At the ML-r2SCAN+rVV10 with HSE06 band edges level, Fm-3m KI(100) on R-3m NaN3(01-12) shows an Ev(KI) - Ev(NaN3) of 0.20 eV.

At the ML-r2SCAN+rVV10 with HSE06 band edges level, a cubic NaCl(100)/zinc-blende ZnTe(110) heterostructure shows an Ev(NaCl) - Ev(ZnTe) of -2.85 eV.

According to ML-r2SCAN+rVV10 with HSE06 band edges, a rock-salt MgO(100)/rhombohedral CsICl2(11-20) heterostructure has an Ev(MgO) - Ev(CsICl2) of 0.49 eV.

At the ML-r2SCAN+rVV10 with HSE06 band edges level, Fm-3m SrCl2(111) on P63mc GaN(11-20) shows an Ev(SrCl2) - Ev(GaN) of -1.82 eV.

According to ML-r2SCAN+rVV10 with HSE06 band edges, Fm-3m NaF(100) on R-3m Ba3As2O8(01-12) has an Ev(NaF) - Ev(Ba3As2O8) of -1.60 eV.

At the ML-r2SCAN+rVV10 with HSE06 band edges level, a hexagonal AlN(10-10)/orthorhombic MgGeN2(100) heterostructure shows an Ev(AlN) - Ev(MgGeN2) of -0.39 eV.

At the ML-r2SCAN+rVV10 with HSE06 band edges level, a cubic BaZrO3(100)/rhombohedral RbHoO2(0001) heterostructure (remark: 4f levels left out) shows an Ev(BaZrO3) - Ev(RbHoO2) of -3.57 eV.

At the ML-r2SCAN+rVV10 with HSE06 band edges level, a wurtz-stannite Cu2MgSiS4(110)/trigonal SiO2(10-11) heterostructure, fit 2 shows an Ev(Cu2MgSiS4) - Ev(SiO2) of 3.77 eV.